Estimated by a model fitted to DFT

Q: What does ML-predicted HSE06 give for a Sb atom occupying a Hf site next to Sc on the Zr site in HfZrO4 (space group Pc) (an ordered alloy)?
A: The pair binding energy for a Fermi level at mid-gap is 0.24 eV.

Q: What does ML-predicted HSE06 give for the P_O substitutional defect paired with a single Cl interstitial at nearest-neighbour distance in hexagonal La2O3?
A: The equilibrium binding energy at the conduction band's bottom is 0.35 eV.

Task: estimate the estimated HSE06 result for Na on Ga's site next to Si on As's site in zinc-blende GaAs.
Answer: binding energy (positive if they attract) (between neutral defects) 0.64 eV

Task: estimate the surrogate r2SCAN result for vacancy-mediated boron diffusion in Ta (space group Im-3m) (bcc, on Ta's site, paired with a vacancy of Ta).
Answer: migration barrier 1.32 eV

Task: estimate the surrogate HSE06 result for the Cu_i-Li_i pair in rhombohedral LaAlO3.
Answer: binding energy (positive if they attract) (Cu_i(+3) + Li_i(+1) → Cu_i–Li_i(+4)) -0.22 eV

Q: What does surrogate r2SCAN give for the N_F-V_F pair carrying total charge -1 in orthorhombic YF3?
A: The migration energy is 0.88 eV.

Task: estimate the ML-HSE06 result for the Hf_Ga-Na_i complex in monoclinic Ga2O3.
Answer: binding energy (positive if they attract) (between neutral defects) -0.34 eV

Task: estimate the surrogate HSE06 result for Re on Cd's site next to a vacancy of Te in cubic CdTe.
Answer: binding energy (positive if they attract) (between neutral defects) 0.44 eV

Q: What does surrogate HSE06 give for a complex of Cl substituting for O and a Cu atom at an interstitial site in α-Al2O3?
A: The binding energy (positive if they attract) (Cl_O(+1) + Cu_i(-1) → Cl_O–Cu_i(0)) is 1.28 eV.

Q: What does ML-predicted HSE06 give for the Al_C-Ga_C complex in cubic diamond (C) (remark: shallow levels aren't counted)?
A: The -1/-2 transition level relative to the CBM (downward) is 0.75 eV.

Task: estimate the surrogate HSE06 result for the nearest-neighbour configuration of a vacancy on the Si sublattice and an interstitial N atom in zinc-blende SiGe (an ordered alloy) (remark: shallow levels aren't counted).
Answer: -1/-2 level, VBM-referenced 0.98 eV

Q: What does surrogate HSE06 give for interstitial vanadium diffusion in rutile GeO₂ (charge state +2)?
A: The migration barrier is 1.46 eV.

Task: estimate the estimated r2SCAN result for titanium migration by the interstitial mechanism in ZnSe (space group F-43m) (zinc-blende, charge 0).
Answer: migration energy 1.18 eV

Task: estimate the ML-estimated HSE06 result for the B_In-O_P complex in zinc-blende InP.
Answer: binding energy (positive if they attract) (B_In(0) + O_P(0) → B_In–O_P(0)) 0.36 eV

Task: estimate the ML-estimated HSE06 result for the nearest-neighbour pair of Ga occupying one Sn site and Na at a site normally held by Sn in rutile SnO2 (space group P42/mnm).
Answer: defect-pair binding energy for Ga_Sn(0) + Na_Sn(+1) → Ga_Sn–Na_Sn(+1) 1.27 eV

Q: What does ML-estimated HSE06 give for a nearest-neighbor pair of a vacancy on the C site and Zn substituting for Si in 4H-SiC (space group P63mc)?
A: The binding energy of the complex formed via Zn_Si(-2) + v_C(0) → Zn_Si–v_C(-2) is 1.42 eV.

Q: What does ML-HSE06 give for a nearest-neighbor pair of interstitial Be and N replacing a Te atom in zinc-blende ZnTe (remark: shallow levels aren't counted)?
A: The ε(+1/-1) above the valence band maximum is 1.79 eV.

Task: estimate the estimated HSE06 result for Pd substituting for Si with S occupying one Si site as its nearest neighbour in silicon.
Answer: binding energy of the complex formed via Pd_Si(0) + S_Si(+1) → Pd_Si–S_Si(+1) 1.54 eV

Q: What does ML-HSE06 give for interstitial carbon beside an Al_Y substitution in bixbyite Y2O3?
A: The pair binding energy for a Fermi level at the conduction band's bottom is 0.52 eV.

Task: estimate the surrogate HSE06 result for Be occupying one Si site as a nearest neighbour of one Ga atom in place of a host Si atom in zircon-type ZrSiO4.
Answer: binding energy associated with Be_Si(0) + Ga_Si(0) → Be_Si–Ga_Si(0) 0.93 eV

Task: estimate the surrogate HSE06 result for La substituting for Ga paired with a missing Ga atom in zinc-blende GaSb (space group F-43m).
Answer: binding energy with pair and constituents neutral 0.58 eV

Task: estimate the estimated HSE06 result for the Au_Ge substitutional defect adjacent to the Ga-on-Ge substitution in alpha-Ge.
Answer: neutral complex dissociation energy 0.51 eV

Q: What does ML-estimated HSE06 give for a nearest-neighbor pair of an O_i interstitial and a Fe_Zr substitution in monoclinic ZrO2?
A: The energy gain upon Fe_Zr(-1) + O_i(-2) → Fe_Zr–O_i(-3) is -0.13 eV.

Q: What does estimated HSE06 give for Cd on interstitial sites, q = 0 in HfO2 (space group P21/c) (monoclinic)?
A: The diffusion barrier is 2.21 eV.

Task: estimate the ML-HSE06 result for Si on the Zn site next to a Be interstitial in wurtzite ZnO.
Answer: binding energy (positive if they attract) (Fermi level at the conduction band's bottom) -0.72 eV

Q: What does estimated HSE06 give for a single Ga atom replacing Be adjacent to a vacancy left by a missing O atom in wurtzite BeO (space group P63mc)?
A: The neutral complex dissociation energy is 3.51 eV.

Task: estimate the estimated HSE06 result for a complex of K occupying one Mo site and Nb on the Mo sublattice at nearest-neighbour separation in 2H-MoS2 (space group P63/mmc).
Answer: binding energy of the pair in charge state +1 0.68 eV

Q: What does ML-predicted hybrid DFT (HSE06) give for a pair made of aluminum substituting for indium and an interstitial vanadium atom in c-indium oxide?
A: The binding energy (positive if they attract) (Fermi level at mid-gap) is 0.59 eV.

Task: estimate the ML-predicted HSE06 result for Cl on N's site next to S on N's site in wurtzite GaN (space group P63mc) (remark: shallow levels aren't counted).
Answer: thermodynamic +3/+1 level above the valence band 2.62 eV

Q: What does estimated HSE06 give for the Se-on-O substitution directly beside one Mg atom in place of a host Si atom in alpha-quartz SiO2 (space group P3221) (remark: shallow levels aren't counted)?
A: The position of the +1/0 level above the VBM is 2.58 eV.

Q: What does ML-estimated HSE06 give for a Nb_B substitution beside F in place of one N atom in BN (space group F-43m) (remark: shallow levels aren't counted)?
A: The ε(+1/0) referenced to the valence band edge is 3.45 eV.

Task: estimate the estimated HSE06 result for Ga on N's site next to interstitial Co in wurtzite AlN (space group P63mc).
Answer: binding energy (positive if they attract) (Ga_N(+1) + Co_i(+1) → Ga_N–Co_i(+2)) 0.71 eV